ML estimates for possibly hypothetical materials (not calculations):

[ML-r2SCAN, quasi-harmonic to first order] CdSrCs2F6 (Fm-3m): average linear CTE at 300 K (r2SCAN) = 15.1 ×10⁻⁶ K⁻¹
[ML-r2SCAN on a learned potential's paths] BiCu2SbO6 (P-3), Cu diffusion via vacancies, ion charge: 1, path: the easiest: barrier height for migration = 1.73 eV
[an ML model of a dielectric-dependent hybrid with spin–orbit coupling] K0.5Ag0.5NbO3–LaScO3 heterointerface, strained to PbHfO3 (001) (remark: this method failed a lab check): valence band offset Ev(K0.5Ag0.5NbO3) − Ev(LaScO3) = 0.52 eV
[ML-r2SCAN+rVV10] Al-Mg-B-Si-O glass (cation ratio Al:Mg:B:Si = 43:40:10:7) (remark: a learned potential made the glass): gravimetric density = 2.90 g/cm³
[ML-DFT-HSE06] NbSn3O5 (C2/m): E_form = -1.66 eV/atom
[ML-r2SCAN+rVV10] In4BiSe3 (I4/mmm): E_form = -0.44 eV/atom
[ML-r2SCAN+rVV10] KBaInP2 (C2/m), (131) surface: E_surf = 0.50 J m-2
[ML-r2SCAN+rVV10] InPdCa (Pnma), (021) surface plane: E_surf = 1.08 J m-2